Machine-learning estimates, not calculations

formula & space group & case & method & remark & transition level above valence band (-1/-2) [eV] \\
\hline
monoclinic HfO₂ & P2₁/c & Fe–F defect pair (Fe_{Hf}–Fᵢ) & ML-HSE06 & shallow levels aren't counted & 1.93 \\